A fitted model's guesses for known or invented materials (not calculations):

We ran ML-DFT-HSE06 on Ce5Cr2S12 (C2/m, No. 12) and found that its estimated Eg is 0.0 eV.
When MnNi4Ga3 (Fmm2) is calculated with ML-DFT-r2SCAN, the E_form is -0.3 eV atom⁻¹.